Values estimated by a neural network for materials that may not exist (not first-principles results).

Crystal & Space group & Theory & Static electronic birefringence \\
\hline
SrZnF6 & P-1 & ML-r2SCAN shifted to the HSE06 gap & 0.8 \\
monoclinic Li$_{3}$ScBr$_{6}$ & C2 & ML-r2SCAN+rVV10 shifted to the HSE06 gap & 0.016 \\
monoclinic Cs$_{3}$H$_{4}$PdAu$_{2}$F$_{8}$ & C2/c & ML-r2SCAN shifted to the HSE06 gap & 0.19 \\
orthorhombic GdY$_{2}$PuU$_{2}$O$_{15}$ & Cmc2$_{1}$ & ML-r2SCAN shifted to the HSE06 gap & 0.12 \\